Machine-learning estimates, not calculations

ML-HSE06 predicts that Sn at a site normally held by Zr in the first coordination shell of C at a site normally held by Si in ZrSiO4 in I41/amd has a binding energy (positive if they attract) (Fermi level at the valence band's top) of -0.02 eV.